Properties predicted by machine learning for materials that may not exist (not calculations)

Sr0.5Pb0.5ZrO3/BiLuO3 on BiInO3(001)
functional: an ML model of a dielectric-dependent hybrid + spin-orbit coupling
remark: this method failed a lab check
E<sub>c</sub>(second layer) - E<sub>c</sub>(first layer): -0.71 eV

interface of PbHf<sub>x</sub>Sn<sub>1−x</sub>O<sub>3</sub> (x = 0.75) with potassium tantalate, coherently strained to (001)-oriented KTaO<sub>3</sub>
functional: an ML model of a dielectric-dependent hybrid + spin-orbit coupling
remark: this method failed a lab check
E<sub>c</sub>(second layer) - E<sub>c</sub>(first layer): -0.19 eV

β-Al0.75In0.5Ga0.75O3/β-Al0.5Ga1.5O3 on β-AlGaO3(001)
functional: an ML model of a dielectric-dependent hybrid + spin-orbit coupling
remark: this method failed a lab check
E<sub>c</sub>(second layer) - E<sub>c</sub>(first layer): 0.48 eV

interface of β-(Al<sub>x</sub>Ga<sub>1−x</sub>)<sub>2</sub>O<sub>3</sub> (x = 0.375) with β-Al<sub>0.25</sub>In<sub>0.25</sub>Ga<sub>1.5</sub>O<sub>3</sub>, coherently strained to (010)-oriented β-AlGaO<sub>3</sub>
functional: an ML model of a dielectric-dependent hybrid + spin-orbit coupling
remark: this method failed a lab check
E<sub>c</sub>(second layer) - E<sub>c</sub>(first layer): -0.89 eV

interface of β-(Al<sub>x</sub>Ga<sub>1−x</sub>)<sub>2</sub>O<sub>3</sub> (x = 0.375) with β-AlGaO<sub>3</sub>, coherently strained to (010)-oriented β-Ga<sub>2</sub>O<sub>3</sub>
functional: an ML model of a dielectric-dependent hybrid + spin-orbit coupling
remark: this method failed a lab check
E<sub>c</sub>(second layer) - E<sub>c</sub>(first layer): 0.31 eV

interface of β-Al<sub>0.75</sub>In<sub>0.5</sub>Ga<sub>0.75</sub>O<sub>3</sub> with β-AlGaO<sub>3</sub>, coherently strained to (010)-oriented β-In<sub>0.25</sub>Ga<sub>1.75</sub>O<sub>3</sub>
functional: an ML model of a dielectric-dependent hybrid + spin-orbit coupling
remark: this method failed a lab check
E<sub>c</sub>(second layer) - E<sub>c</sub>(first layer): 0.98 eV

interface of β-Al<sub>0.75</sub>In<sub>0.5</sub>Ga<sub>0.75</sub>O<sub>3</sub> with β-AlGaO<sub>3</sub>, coherently strained to (010)-oriented β-Al<sub>0.5</sub>In<sub>0.5</sub>GaO<sub>3</sub>
functional: an ML model of a dielectric-dependent hybrid + spin-orbit coupling
remark: this method failed a lab check
E<sub>c</sub>(second layer) - E<sub>c</sub>(first layer): 0.92 eV

K0.5Na0.5Ta0.25Nb0.75O3/K0.5Ag0.5Ta0.25Sb0.75O3 on Sr0.5Pb0.5HfO3(001)
functional: an ML model of a dielectric-dependent hybrid + spin-orbit coupling
remark: this method failed a lab check
E<sub>c</sub>(second layer) - E<sub>c</sub>(first layer): -0.65 eV

interface of SrSn<sub>x</sub>Ge<sub>1−x</sub>O<sub>3</sub> (x = 0.75) with BaHfTe<sub>3</sub>, coherently strained to (001)-oriented PrGaO<sub>3</sub>
functional: an ML model of a dielectric-dependent hybrid + spin-orbit coupling
remark: this method failed a lab check
E<sub>c</sub>(second layer) - E<sub>c</sub>(first layer): 0.01 eV

interface of strontium zirconate with Ba<sub>x</sub>Pb<sub>1−x</sub>TiO<sub>3</sub> (x = 0.5), coherently strained to (001)-oriented PbHf<sub>0.5</sub>Sn<sub>0.5</sub>O<sub>3</sub>
functional: an ML model of a dielectric-dependent hybrid + spin-orbit coupling
remark: this method failed a lab check
E<sub>c</sub>(second layer) - E<sub>c</sub>(first layer): -2.07 eV

interface of β-Ga<sub>2</sub>O<sub>3</sub> with β-(In<sub>x</sub>Ga<sub>1−x</sub>)<sub>2</sub>O<sub>3</sub> (x = 0.25), coherently strained to (−201)-oriented β-Al<sub>0.25</sub>Ga<sub>1.75</sub>O<sub>3</sub>
functional: an ML model of a dielectric-dependent hybrid + spin-orbit coupling
remark: this method failed a lab check
E<sub>c</sub>(second layer) - E<sub>c</sub>(first layer): -0.21 eV

SrHf0.5Ti0.5O3/YAlO3 on NdScO3(001)
functional: an ML model of a dielectric-dependent hybrid + spin-orbit coupling
remark: this method failed a lab check
E<sub>c</sub>(second layer) - E<sub>c</sub>(first layer): 2.01 eV

interface of Ba<sub>x</sub>Ca<sub>1−x</sub>TiO<sub>3</sub> (x = 0.5) with La<sub>0.5</sub>Bi<sub>0.5</sub>Al<sub>0.25</sub>Sc<sub>0.75</sub>O<sub>3</sub>, coherently strained to (001)-oriented SrTiO<sub>3</sub>
functional: an ML model of a dielectric-dependent hybrid + spin-orbit coupling
remark: this method failed a lab check
E<sub>c</sub>(second layer) - E<sub>c</sub>(first layer): 1.08 eV

interface of KTa<sub>x</sub>Nb<sub>1−x</sub>O<sub>3</sub> (x = 0.5) with La<sub>0.5</sub>Y<sub>0.5</sub>Al<sub>0.25</sub>Sc<sub>0.75</sub>O<sub>3</sub>, coherently strained to (001)-oriented Ba<sub>0.5</sub>Ca<sub>0.5</sub>TiO<sub>3</sub>
functional: an ML model of a dielectric-dependent hybrid + spin-orbit coupling
remark: this method failed a lab check
E<sub>c</sub>(second layer) - E<sub>c</sub>(first layer): 3.22 eV

interface of SrZr<sub>x</sub>Hf<sub>1−x</sub>O<sub>3</sub> (x = 0.75) with lanthanum scandate, coherently strained to (001)-oriented LaScO<sub>3</sub>
functional: an ML model of a dielectric-dependent hybrid + spin-orbit coupling
remark: this method failed a lab check
E<sub>c</sub>(second layer) - E<sub>c</sub>(first layer): 0.68 eV

interface of potassium tantalate with Ba<sub>0.5</sub>Sr<sub>0.5</sub>Zr<sub>0.75</sub>Hf<sub>0.25</sub>O<sub>3</sub>, coherently strained to (001)-oriented BaZr<sub>0.75</sub>Ti<sub>0.25</sub>O<sub>3</sub>
functional: an ML model of a dielectric-dependent hybrid + spin-orbit coupling
remark: this method failed a lab check
E<sub>c</sub>(second layer) - E<sub>c</sub>(first layer): 1.69 eV

interface of β-(In<sub>x</sub>Ga<sub>1−x</sub>)<sub>2</sub>O<sub>3</sub> (x = 0.125) with β-(Al<sub>x</sub>Ga<sub>1−x</sub>)<sub>2</sub>O<sub>3</sub> (x = 0.625), coherently strained to (001)-oriented β-Ga<sub>2</sub>O<sub>3</sub>
functional: an ML model of a dielectric-dependent hybrid + spin-orbit coupling
remark: this method failed a lab check
E<sub>c</sub>(second layer) - E<sub>c</sub>(first layer): 1.25 eV

interface of β-(Al<sub>x</sub>Ga<sub>1−x</sub>)<sub>2</sub>O<sub>3</sub> (x = 0.375) with β-Al<sub>0.5</sub>In<sub>0.25</sub>Ga<sub>1.25</sub>O<sub>3</sub>, coherently strained to (001)-oriented β-Al<sub>1.25</sub>In<sub>0.25</sub>Ga<sub>0.5</sub>O<sub>3</sub>
functional: an ML model of a dielectric-dependent hybrid + spin-orbit coupling
remark: this method failed a lab check
E<sub>c</sub>(second layer) - E<sub>c</sub>(first layer): -0.49 eV

InLuO3/AgSbO3 on Sr0.5Pb0.5Zr0.25Ge0.75O3(001)
functional: an ML model of a dielectric-dependent hybrid + spin-orbit coupling
remark: this method failed a lab check
E<sub>c</sub>(second layer) - E<sub>c</sub>(first layer): -3.10 eV

interface of lead titanate with Sr<sub>0.5</sub>Ca<sub>0.5</sub>Hf<sub>0.5</sub>Sn<sub>0.5</sub>O<sub>3</sub>, coherently strained to (001)-oriented BaTiO<sub>3</sub>
functional: an ML model of a dielectric-dependent hybrid + spin-orbit coupling
remark: this method failed a lab check
E<sub>c</sub>(second layer) - E<sub>c</sub>(first layer): 2.66 eV

PbZrO3/YIn0.5Lu0.5O3 on Ba0.5Pb0.5SnO3(001)
functional: an ML model of a dielectric-dependent hybrid + spin-orbit coupling
remark: this method failed a lab check
E<sub>c</sub>(second layer) - E<sub>c</sub>(first layer): 1.72 eV

interface of lead metastannate with barium titanate, coherently strained to (001)-oriented GdScO<sub>3</sub>
functional: an ML model of a dielectric-dependent hybrid + spin-orbit coupling
remark: this method failed a lab check
E<sub>c</sub>(second layer) - E<sub>c</sub>(first layer): -0.23 eV

interface of β-(In<sub>x</sub>Ga<sub>1−x</sub>)<sub>2</sub>O<sub>3</sub> (x = 0.125) with β-AlGaO<sub>3</sub>, coherently strained to (−201)-oriented β-Al<sub>1.25</sub>In<sub>0.25</sub>Ga<sub>0.5</sub>O<sub>3</sub>
functional: an ML model of a dielectric-dependent hybrid + spin-orbit coupling
remark: this method failed a lab check
E<sub>c</sub>(second layer) - E<sub>c</sub>(first layer): 0.93 eV

interface of sodium antimonate with lanthanum scandate, coherently strained to (001)-oriented KNbO<sub>3</sub>
functional: an ML model of a dielectric-dependent hybrid + spin-orbit coupling
remark: this method failed a lab check
E<sub>c</sub>(second layer) - E<sub>c</sub>(first layer): 3.91 eV